Neural-network predictions

When amorphous Zr55B38Mn7 oxynitride with 48% N is calculated with ML-r2SCAN with HSE06's shift (remark: a learned potential made the glass; this method failed a lab check), the estimated Tauc optical gap is 3.3 eV. When non-crystalline Si0.75Al0.13B0.07La0.05O1.875 is calculated with ML-r2SCAN with HSE06's shift (remark: a learned potential made the glass; this method failed a lab check), the estimated Tauc optical gap is 6.9 eV. We ran ML-r2SCAN with HSE06's shift on non-crystalline As17Ge26S9Se48 (remark: a learned potential made the glass; this method failed a lab check) and found that its estimated Tauc optical gap is 1.5 eV. When non-crystalline SiZrLaAlOxNy (Si:Zr:La:Al = 78:11:6:5, O:N = 72:28) is calculated with ML-r2SCAN with HSE06's shift (remark: a learned potential made the glass; this method failed a lab check), the estimated Tauc optical gap is 4.4 eV. When non-crystalline In12Si32Te56 is calculated with ML-r2SCAN with HSE06's shift (remark: a learned potential made the glass; this method failed a lab check), the estimated Tauc optical gap is 1.1 eV. We ran ML-r2SCAN with HSE06's shift on non-crystalline Al0.74Ti0.2Si0.06O1.63 (remark: a learned potential made the glass; this method failed a lab check) and found that its estimated Tauc optical gap is 4.4 eV. When amorphous P58Ge15Se27 is calculated with ML-r2SCAN with HSE06's shift (remark: a learned potential made the glass; this method failed a lab check), the estimated Tauc optical gap is 1.3 eV. When amorphous Si55Hf45 oxide is calculated with ML-r2SCAN with HSE06's shift (remark: a learned potential made the glass; this method failed a lab check), the estimated Tauc optical gap is 6.1 eV. We ran ML-r2SCAN with HSE06's shift on amorphous 81TiO2·19Al2O3 (remark: a learned potential made the glass; this method failed a lab check) and found that its estimated Tauc optical gap is 4.1 eV. We ran ML-r2SCAN with HSE06's shift on amorphous Si45B36Ca19 oxide (remark: a learned potential made the glass; this method failed a lab check) and found that its estimated Tauc optical gap is 7.1 eV. We ran ML-r2SCAN with HSE06's shift on non-crystalline Ga55Ge17Te28 (remark: a learned potential made the glass; this method failed a lab check) and found that its estimated Tauc optical gap is 0.7 eV. We ran ML-r2SCAN with HSE06's shift on non-crystalline Se91W9 (remark: a learned potential made the glass; this method failed a lab check) and found that its estimated Tauc optical gap is 1.4 eV.